These calculated values have been blurred a little, so none is exact.

Approximate r²SCAN predicts the upper limit of the migration energy for three-dimensional diffusion for germanium-vacancy-assisted migration of germanium-site indium in GeO2 (#136, rutile, 5- charge state) (remark: The guest and the vacancy have formal charges of one sign, so they may repel, and be kept together only by the definition) to be about 3.20 eV.
Approximate r²SCAN predicts the upper limit of the migration energy for three-dimensional diffusion for gold hopping between interstitial positions in Al2O3 (#12, θ-phase, 1- charge state) (remark: In r2SCAN a form with the displaced host atom further from the guest, or the host further rearranged, lies up to 0.5 eV below the lowest compact form) to be about 3.91 eV.
[approximate r²SCAN] The upper limit of the migration energy for three-dimensional diffusion for oxygen-vacancy-assisted migration of oxygen-site sulfur in HfO2 (#14, monoclinic, 2+ charge state) is 3.1 eV.
Evaluating the upper limit of the migration energy for three-dimensional diffusion for oxygen-vacancy-assisted migration of oxygen-site carbon in SiO2 (#154, α-quartz, 2- charge state) (remark: The r2SCAN search in the smaller supercell gave a path whose top lies 0.4 eV above this path's highest saddle in that same cell; In r2SCAN a form with the empty site further from the guest, or the host further rearranged, lies up to 0.8 eV below the lowest compact form; The r2SCAN search in 72 sites also met a path whose top is at only about 4.2 eV; The lowest form's or the saddle's largest moves, in the smaller cell and then in HSE06, add up to over 0.8 Å, so HSE06's value is less sure) with approximate r²SCAN gives 5.05 eV.
The approximate r²SCAN number for the upper limit of the migration energy for three-dimensional diffusion of C migration by the vacancy mechanism in TiO2 (I41/amd, anatase, on O's site, paired with a vacancy of O, charge 0) is 2.2 eV.
Next is magnesium hopping between interstitial positions in Ga2O3 (#12, β-phase, 2+ charge state), where approximate r²SCAN puts the E_m in the (2 0 -1) plane (upper bound) at about 0.9 eV.
Approximate r²SCAN upper limit of the migration energy for three-dimensional diffusion for hydrogen hopping between interstitial positions in AlN (1+ charge state): about 1.1 eV.
The upper limit of the migration energy for three-dimensional diffusion for Sn migration by the interstitial mechanism in ZrSiO4 (I41/amd, zircon-type, charge 0), according to approximate r²SCAN, is 2.0 eV.
Approximate r²SCAN | manganese hopping between interstitial positions in AlN (2+ charge state, unpaired electrons: 5) | upper limit of the migration energy for three-dimensional diffusion | 1.93 eV
The approximate r²SCAN functional places the upper limit of the migration energy for three-dimensional diffusion for molybdenum hopping between interstitial positions in ZrO2 (#14, monoclinic, 2+ charge state, unpaired electrons: 2) (remark: In HSE06 the form with 0 unpaired electrons is 0.13 eV lower, and its own barrier is 3.35 eV) at 2.73 eV.
